Machine-learning estimates, not calculations

a titanium diantimonide (110) (I4/mcm)/tellurium dioxide (101) (P41212) stack was studied in ML-r2SCAN+rVV10 (remark: this method failed a lab check: work of separation), where its work of separation (WoS) equals 1.51 J/m^2.